# Values estimated by a neural network for real and hypothetical materials (not simulated directly)

ML-r2SCAN meta-GGA predicts that intermetallic Rh3W3Al2 [#155] has a cohesive energy with spin-orbit coupling of 6.12 eV/atom. ML-r2SCAN meta-GGA predicts that W6Mo6CuCd11O48 [#2] has a distance to the next conduction band of its spin of 0.68 eV.